Machine-learning estimates, not calculations

wurtzite GaN (P63mc), complex of a single K atom replacing Ga and the Ti_Ga substitutional defect at nearest-neighbour separation
functional: estimated HSE06
binding energy when E_F lies at the valence band's top: 0.13 eV

wurtzite AlN (P63mc), Ag on Al's site next to Ge on Al's site
functional: ML-HSE06
remark: shallow levels aren't counted
transition level above valence band (+1/0): 0.72 eV

monoclinic HfO2, complex of one C atom in place of a host O atom and one I atom in place of a host O atom at nearest-neighbour separation
functional: ML-HSE06
remark: shallow levels aren't counted
-1/-3 charge-state transition energy above the VBM: 5.5 eV

C (Fd-3m), Ge on C's site next to H on C's site
functional: ML-HSE06
neutral complex dissociation energy: 3.64 eV

3C-SiC, vacancy-assisted I on C sites (with V_C) in the +1 charge state
functional: ML-estimated r2SCAN
long-range migration barrier: 5.62 eV

h-BN (P63/mmc), single C atom replacing B with one Cu atom in an interstitial position as its nearest neighbour
functional: ML-estimated HSE06
defect-pair binding energy for C_B(+1) + Cu_i(+1) → C_B–Cu_i(+2): -1.04 eV

zircon, ZrSiO4, Hf in place of one Zr atom next to Mg on the Zr site
functional: ML-estimated HSE06
binding energy (positive if they attract) (between neutral defects): 0.07 eV

anatase TiO2 (I41/amd), Re at a Ti site next to a H interstitial
functional: ML-HSE06
binding energy of the pair in charge state +3: -0.19 eV